Estimates, from a fitted model

For each compound: ML-estimated volume per atom [Å³]; ML-estimated Debye temperature [kelvin]; ML-estimated hardness [gigapascals]; ML-estimated coefficient of thermal conductivity [W/m·K]; ML-estimated bulk modulus B [GPa]
C8H7IO2Ru0.9Ta0.1 = 13.14, 220, 2.1, 2.5, 10.8
Cs6Bi4S0.75O8.25 = 26.4, 150, 1.8, 0.59, 21.6
LaSi6 = 20.0, 460, 7.5, 5.5, 92
La0.9Sr0.1CoO3 = 11.28, 440, 10, 4.3, 150
Hf3Na2OF12 = 12.33, 330, 3.9, 1.9, 78
Sr2BP3O11 = 12.62, 480, 5.0, 1.8, 72
FeP0.64N0.36 = 10.59, 630, 11, 8, 212
Cs2VAs6F9 = 20.5, 180, 2.4, 0.9, 17.5
Gd4MgMn = 28.3, 190, 1.7, 1.4, 41.7
Na6Sr3Ta2O11 = 13.75, 410, 4.8, 1.9, 82
HoZn6Sn6 = 21.5, 260, 2.8, 21, 64
Na2TaCuSe4 = 27.6, 140, 1.4, 1.2, 17.7
YPdSn = 21.6, 270, 4.1, 16, 98
Ba2EuH7 = 15.81, 260, 2.7, 2.5, 30.4
HoMnB5O10 = 9.30, 680, 11, 4.9, 173
ErSeBr = 29.9, 170, 1.6, 2.5, 26.2
Nb2Te = 20.4, 280, 4.2, 7.7, 104
Ni7As6H4O24 = 10.85, 460, 5.5, 4.5, 91
Tl2MnCuF6 = 14.93, 230, 2.5, 1.3, 49.8
K2SnSe3 (C2/m, monoclinic) = 32.9, 160, 0.8, 0.9, 15.9
BaI2O8V (P21/c, monoclinic) = 15.93, 250, 3.0, 1.0, 38.9
La3In7Si2 = 25.4, 220, 2.6, 16, 63
Sc2CrSbO7 = 10.94, 630, 13, 5.7, 206
Y2MgGe2 (P4/mbm, tetragonal) = 22.3, 380, 5.3, 14, 76
Na2CaCoCl2O8 = 13.41, 370, 2.2, 1.5, 42.4
Hf4.2C0.8Ga3 (P63/mcm, hexagonal) = 17.47, 300, 6.1, 12, 139
C8Fe3O8 = 14.22, 360, 4.4, 5.4, 35.1
I-42d Cs3Li2AlMo4O16 = 17.38, 260, 3.5, 1.2, 29.4
Ca4La3ErB6O19 = 12.12, 480, 7.0, 2.5, 120
P-31c CsYFeC6N6 = 18.80, 290, 2.5, 2.6, 37.9
AsF3 = 16.48, 190, 0.9, 1.3, 9.1
MgH8Si4Br2O2 = 16.53, 240, 1.8, 2.0, 12.6